Li2ThMnCl8 [#2]; ML-HSE06; estimated band gap: 4.4 eV
CeO2(111) (Fm-3m) on top of Xe(110) (Fm-3m), lattice match 2; ML-r2SCAN+rVV10 with HSE06 band edges; valence offset (film less substrate): 0.9 eV
CsGaTe2 [#12]; ML-r2SCAN+rVV10; mean electron mass: 0.6 m_e
ZrN(100) (Fm-3m) deposited on Pb2O3(10-1) (P2_1/c); ML-r2SCAN+rVV10 (remark: this method failed a lab check); work of separation: 3.5 J/m²
CuS(0001) (P6_3/mmc) contact to ZrO2(001) (P4_2/nmc); ML-r2SCAN+rVV10 with HSE06 band edges (remark: this method failed a lab check); electron barrier: 0.9 eV
KNbSiO5 [P21/c], interstitial O; ML-DD-RSH-CAM (remark: further charges may be stable); transition level above valence band (+1/0): 3.0 eV
amorphous Ti52Al30Cu18 oxide; ML-r2SCAN+rVV10 (remark: a learned potential made the glass); Young's modulus: 125 GPa
Ti3AlN(100) (Pm-3m) contact to CaI2(0001) (P-3m1); ML-r2SCAN+rVV10 with HSE06 band edges (remark: this method failed a lab check); electron barrier: 0.6 eV
barium zirconium trisulfide (BaZrS3) [#62], Sr_Ba; ML-HSE06 (remark: further charges may be stable); transition level above valence band (+1/0): 0.1 eV
KWO3F [#174], (0001)-oriented surface, from the bulk band edges; ML-HSE06; ionization energy: 7.5 eV
Rh7Mn2Cl10 [#22]; ML-r²SCAN; energy of formation: -0.7 eV/atom
Ru(0001) on LiYF4(112) (scheelite structure); ML-r2SCAN+rVV10 with HSE06 band edges; electron barrier: 4.2 eV
Pd2B on a ZnO(10-10) substrate; ML-r2SCAN with HSE06 band edges (remark: this method failed a lab check); electron barrier: 0.0 eV
Be2Si2AsP3 [C2], Li on Be's site, in the growth that favours it most; ML-r2SCAN with HSE06 band edges (remark: further charges may be stable); formation energy with Fermi level in mid gap: 1.1 eV
SrAlF5 [P212121], (010) surface, from the bulk band edges; ML-HSE06; ionization energy: 10.4 eV
Ir4Ge2Zn [#107]; ML-PBEsol; energy of formation: -0.1 eV/atom